Estimated by a model fitted to DFT

- 3C-SiC [F-43m], Sc substituting for C adjacent to Ta on the C sublattice: ML-estimated HSE06 binding energy of the pair in charge state 0 0.84 eV